Estimated by a model fitted to DFT

Fm-3m Cu(100)/Pm-3m HoMg(100) interface | surrogate r2SCAN+rVV10 | interfacial work of separation: 2.78 J m-2